Machine-learning estimates, not calculations

* zinc-blende GaP, substitutional W on the Ga sublattice beside Ga substituting for P: ML-HSE06 binding energy (positive if they attract) (Ga_P(0) + W_Ga(+1) → Ga_P–W_Ga(+1)) 1.52 eV